Output of a DFT surrogate for known or invented materials (not calculations)

C4H20B6N2O14 (Cmce) by ML-r2SCAN+rVV10 => hole mass 9.9 m_e
CoFeGa3 (#74) by ML-r2SCAN meta-GGA => plasma frequency 1.60 eV
TaSbO5 (#15), neutral vacancy on the tantalum sublattice (V_Ta), μ_Ta at the Ta-rich limit by ML-r2SCAN meta-GGA => formation energy 16.08 eV
Na2VB2AsO9 (#2) by ML-r2SCAN meta-GGA => bulk modulus 66 GPa